Crystal	Space group	Case	Method	CV [MJ/(m³ K)]
Ag₂PbSe₃	Cmc2₁, No. 36	temperature: 300 K	ML-r2SCAN+rVV10	1.43
LiCu2AsS4	I-42m	at 300 K	ML-DFT (r2SCAN)	1.98
ReAsCl4	I4	at 300 K	ML-r2SCAN+rVV10	1.53
AlCrW₂O₈	P2/c, No. 13	temperature: 300 K	ML-r2SCAN+U	2.87
ZnMnO₃	R3c, No. 161	temperature: 300 K	ML-DFT (r2SCAN)	3.25
Ba₂BiAlS₅	Cmc2₁, No. 36	temperature: 300 K	ML-DFT (r2SCAN)	1.43
ordered Al₀.₇₅Ga₀.₂₅Sb	P-4, No. 81	temperature: 300 K	ML-r2SCAN+rVV10	1.31
KAc₂TaO₆	C2/m, No. 12	temperature: 300 K	ML-DFT (r2SCAN)	2.06
TlI	Pm-3m, No. 221	temperature: 300 K	ML-r2SCAN+rVV10	1.17
Ca₂LaTaP₄	Pmn2₁, No. 31	temperature: 300 K	ML-DFT (r2SCAN)	1.41
Rb₂TiGe₃O₉	P6₃/m, No. 176	temperature: 300 K	ML-DFT (r2SCAN)	2.11
Sr2CaSi2GeSb3As3	P-1	at 300 K	ML-r2SCAN+rVV10	1.40
MgGa₂S₄	I-4, No. 82	temperature: 300 K	ML-DFT (r2SCAN)	1.64
Na5AgBr6	C2	at 300 K	ML-r2SCAN+rVV10	1.59
ordered Ba₀.₅Ca₀.₅TiO₃	Pmc2₁, No. 26	temperature: 300 K	ML-DFT (r2SCAN)	2.73
TbTlS₂	P2₁/c, No. 14	temperature: 300 K	ML-DFT (r2SCAN)	1.53
Zn3GeSeS3	P-1	at 300 K	ML-DFT (r2SCAN)	1.77
VW4Te10	R3m	at 300 K	ML-r2SCAN+rVV10	1.54
Li₂SrO₂	Pnma, No. 62	temperature: 300 K	ML-DFT (r2SCAN)	2.83
AlSeF	R3m, No. 160	temperature: 300 K	ML-r2SCAN+rVV10	1.87
RbCd₄P₃	I-4c2, No. 120	temperature: 300 K	ML-r2SCAN+rVV10	1.56
LaNd₃Mg₂₄O₃₀	P-1, No. 2	temperature: 300 K	ML-r2SCAN+U	2.99
KMn3O6	Cmcm	at 300 K	ML-r2SCAN+U	2.26
CsLuO₂	Pnma, No. 62	temperature: 300 K	ML-r2SCAN+rVV10	1.90